These notes report only estimates from a machine-learned model of what the named methods would give, not calculations or measurements. Some random noise has been added.

For the defect in diamond-cubic germanium made by adding an interstitial Nb atom to a complex of one vacancy and three Mg on adjoining lattice sites, the ML-estimated hybrid DFT (HSE06) trapping energy (energy released when the neutral cluster binds one more neutral interstitial) is 2.5 eV.
Property: relaxed interfacial work of separation; system: an overlayer of W (110) on Y2SiO5 (-111) with 7.9 B atoms per square nanometre at the buried interface (remark: this method failed a lab check: a work of adhesion's change between two substrates); ML-estimated r²SCAN+rVV10 value: 1.8 J m⁻².
The ML-estimated DFT (r2SCAN) functional places the segregation energy (negative when the best interface site is more stable than a site inside the semiconductor) for the Al interstitial in the interfacial region of HfW2 (relaxed from COD 1538989)/Si (110) (remark: an idealized interface) at -2.12 eV.
According to ML-estimated hybrid DFT (HSE06), the binding energy (positive if they attract) (between neutral defects) for Fe on Mg's site next to interstitial Mn in MgO (Fm-3m) equals 3.39 eV.
Using ML-estimated r²SCAN+rVV10, we find that the relaxed interfacial work of separation for an interface holding Cr at 2/3 monolayer coverage between Ir (001) and LiF (110) (remark: this method failed a lab check: a work of adhesion's change between two substrates) is 1.6 J m⁻².
The best-site segregation energy for one W atom in an interstitial position at an interface site in the YPt2/Si (001) stack (remark: an idealized interface), according to ML-estimated DFT (r2SCAN), is -1.5 eV.
The ML-estimated DFT (r2SCAN) value of the relaxed separation work for Al (111) bonded to N-terminated Ti3AlN (001) with 5.9e14 F atoms per square centimetre in between (remark: not checked against measurements) is 0.5 J m⁻².
If you need the binding energy Eb (positive means attraction) for neutral defects for molybdenum at a substitutional site next to titanium at a substitutional site in Si-I, ML-estimated hybrid DFT (HSE06) gives 1.7 eV.
Note that the ML-estimated DFT (r2SCAN) segregation energy for a single Cu interstitial in the interfacial region of ScCo/Si (110) (remark: an idealized interface) is -2.38 eV.
Note that the ML-estimated hybrid DFT (HSE06) binding energy (positive if they attract) (between neutral defects) for substitutional hafnium neighboring substitutional zirconium (Hf_Ge–Zr_Ge) in germanium is about 1.8 eV.
Applied to the interface between Al3Sc (111) and WSi-terminated W5Si3 (110) containing 0.85 ML of F (remark: this method has passed no lab check, and failed one on pairs that react), ML-estimated r²SCAN+rVV10 gives the relaxed separation energy per unit area as 1.09 J m⁻².
